Machine-learning estimates for real and hypothetical materials (not simulated directly):

[ML-DFT-HSE06] Mg₇Cd₂As₂Te₆ in P-4m2, tetragonal: predicted band gap = 2.30 eV
[ML-DD-RSH-CAM] BaBi₂Al₄O₁₀ in P2₁/c, monoclinic, N substituting for O (remark: further charges may be stable): (1+/0) thermodynamic transition level above the valence band edge = 1.56 eV
[ML-DFT-HSE06] Sc₃CrO₆ in Pc, monoclinic: ε_∞ = 4.32
[ML-DFT-r2SCAN] a-Ge₂₂Sb₅Te₂₂S₅₁ (at.%) (remark: a learned potential made the glass): static dielectric constant = 10.5
[ML-DFT-r2SCAN] C₃Ni in Pnma, orthorhombic, neutral missing C atom, C-rich: defect formation enthalpy ΔH_f = 0.76 eV
[ML-HSE06+SOC] MgSe₁₋ₓTeₓ (x = 0.8125)–InₓAl₁₋ₓSb (x = 0.3125) heterointerface, pseudomorphic on In₀.₄₃₇₅Ga₀.₅₆₂₅Sb(001) (remark: this method failed a lab check): conduction-band offset (In₀.₃₁₂₅Al₀.₆₈₇₅Sb minus MgSe₀.₁₈₇₅Te₀.₈₁₂₅) = -0.19 eV
[ML-DFT-r2SCAN] Al₂O₃/largely disordered Zr₃Pt interface (remark: a learned potential made the glass): rigid work of separation = 3.88 J/m²
[ML-DFT-r2SCAN] Pt3Al7 in Im-3m, (111) surface: workfunction = 4.20 eV